{"formula": "(10-1)-oriented PbAgCsO3 surface", "sg": "P2_1/m, no. 11", "xc": "ML-r2SCAN+rVV10", "ionization potential [eV]": 4.0}
{"formula": "MgSnPb2O5", "sg": "P-6m2", "case": "(11-21) surface", "xc": "ML-DFT (r2SCAN)", "ionization potential [eV]": 5.4}
{"formula": "Ni3O(OH)4", "sg": "Pnma", "case": "(001) surface", "xc": "ML-r2SCAN+U", "ionization potential [eV]": 3.6}
{"formula": "(-121)-oriented C26H28O4 surface", "sg": "P-1, no. 2", "xc": "ML-r2SCAN+rVV10", "ionization potential [eV]": 5.4}
{"formula": "CsTaWMoSe6", "sg": "P-6", "case": "(11-20) surface", "xc": "ML-r2SCAN+rVV10", "ionization potential [eV]": 4.3}
{"formula": "(110)-oriented Ga2GeSe surface", "sg": "I-42d, no. 122", "xc": "ML-DFT (r2SCAN)", "ionization potential [eV]": 5.1}
{"formula": "(110)-oriented Pb3Al6Zr2I28 surface", "sg": "P4_2nm, no. 102", "xc": "ML-r2SCAN+rVV10", "ionization potential [eV]": 5.8}
{"formula": "(102)-oriented ordered Mg0.5Hg0.25Zn0.25Te surface", "sg": "I-4, no. 82", "xc": "ML-r2SCAN+rVV10", "ionization potential [eV]": 5.7}
{"formula": "(112)-oriented VB4O7 surface", "sg": "Cmcm, no. 63", "xc": "ML-r2SCAN+U+rVV10", "ionization potential [eV]": 5.0}
{"formula": "(210)-oriented ZrO2 surface", "sg": "Pbca, no. 61", "xc": "ML-DFT (r2SCAN)", "ionization potential [eV]": 7.0}
{"formula": "(111)-oriented TaLaZn2O6 surface", "sg": "C2/m, no. 12", "xc": "ML-DFT (r2SCAN)", "ionization potential [eV]": 6.2}
{"formula": "(100)-oriented Zn2SrP2 surface", "sg": "I4/mmm, no. 139", "xc": "ML-r2SCAN+rVV10", "ionization potential [eV]": 4.0}
{"formula": "(001)-oriented Sc2As2P4PbS2 surface", "sg": "P-1, no. 2", "xc": "ML-r2SCAN+rVV10", "ionization potential [eV]": 4.7}
{"formula": "(10-10)-oriented Mg4CaTe5 surface", "sg": "P6_3/mmc, no. 194", "xc": "ML-DFT (r2SCAN)", "ionization potential [eV]": 5.3}
{"formula": "(-111)-oriented GeTe2O8 surface", "sg": "P-1, no. 2", "xc": "ML-DFT (r2SCAN)", "ionization potential [eV]": 7.8}
{"formula": "CaB6O10", "sg": "P21/c", "case": "(110) surface", "xc": "ML-DFT (r2SCAN)", "ionization potential [eV]": 7.0}